Machine-learning estimates, not calculations

## P42/mnm RuO2(100) on P-62m TaN(11-20)
ML-r2SCAN+rVV10 results
work of separation (WoS): 2.06 J/m²

## fcc aluminum(111) on a hexagonal chromium antimonide (0001) substrate
ML-r2SCAN+rVV10 results
work of separation (WoS): 2.16 J/m²

## cubic lanthanum monosulfide (100) on a cubic zinc sulfide (110) substrate
ML-r2SCAN+rVV10 results
remark: this method failed a lab check: work of separation
work of separation (WoS): 0.76 J/m²

## wurtz-stannite Cu₂CdSiSe₄(010) on a rhombohedral thallium bismuth telluride (011̄2) substrate
ML-r2SCAN+rVV10 results
work of separation (WoS): 0.33 J/m²

## trigonal CaCd₂Sb₂(011̄1) on a rhombohedral neodymium aluminate (101̄4) substrate
ML-r2SCAN+rVV10 results
work of separation (WoS): 0.65 J/m²

## bcc tantalum(100) on a cubic HfW₂(110) substrate
ML-r2SCAN+rVV10 results
work of separation (WoS): 5.37 J/m²

## trigonal tantalum hemicarbide (0001) on an orthorhombic RuGa₂(001) substrate
ML-r2SCAN+rVV10 results
remark: this method failed a lab check: work of separation
work of separation (WoS): 4.71 J/m²

## P63/mmc Nd(0001) on Fm-3m BaF2(111)
ML-r2SCAN+rVV10 results
remark: this method failed a lab check: work of separation
work of separation (WoS): 0.63 J/m²

## hexagonal vanadium aluminum carbide (101̄0) on a monoclinic tantalum pentoxide (110) substrate
ML-r2SCAN+rVV10 results
remark: this method failed a lab check: work of separation
work of separation (WoS): 1.35 J/m²

## cubic yttrium dihydride (111) on a cubic YbHg(110) substrate
ML-r2SCAN+rVV10 results
work of separation (WoS): 1.51 J/m²

## cubic iron(II,III) oxide (110) on a body-centered tetragonal indium(101) substrate
ML-r2SCAN+rVV10 results
work of separation (WoS): 0.92 J/m²

## R-3m RbLuO2(10-14) on P3221 SiO2(10-11)
ML-r2SCAN+rVV10 results
work of separation (WoS): 1.51 J/m²